# Values estimated by a neural network for known or invented materials (not calculations)

Calculations on PbHfO3/NaTa0.5Sb0.5O3 on SrZr0.5Ti0.5O3(001) with an ML model of a dielectric-dependent hybrid+SOC (remark: this method failed a lab check) yield an electron barrier from the first layer into the second of 0.23 eV.